Estimates, from a fitted model

For each compound: ML-estimated bandgap [eV]; ML-estimated heat of formation [eV per atom]; ML-estimated volume per atom [Å³]; ML-estimated rigidity [GPa]
Dy₃Sc₂S₃I₉ is 2.58, -1.74, 35, 12
Ga2SnPbSe6 is 1.69, -0.59, 27, 16
SrCd₁.₂Hg₀.₈N₂ is 0.97, -0.20, 16.7, 47
LuTaSe4 is 0.96, -1.29, 24, 22
BaCuErSe₃ is 1.99, -1.78, 25, 28
Al₀.₁Cd₀.₉Sb₀.₀₇Te₀.₉₃ is 1.43, -0.49, 33, 15
GaAgSn₃Se₈ is 1.42, -0.46, 27, 16
CsYbI₀.₈₅Br₂.₁₅ is 2.57, -2.09, 39, 10
Y₄Ti₃ReO₁₃ is 1.40, -3.42, 11.9, 80
Sr₀.₉Cu₀.₁SnO₃ is 3.56, -2.50, 13.1, 79
LiBi3(BrO2)2 is 2.96, -1.42, 18.7, 23
BiSeCl (bismuth selenochloride) is 1.52, -0.67, 27, 13
Gd2GaFeO6 is 2.56, -2.91, 11.5, 80
RbAg₂AsS₄ is 2.43, -0.45, 25, 13
Ag₂AsI₅ is 1.90, -0.23, 35, 7.8
MgHg₂S₃ is 2.01, -0.69, 24, 17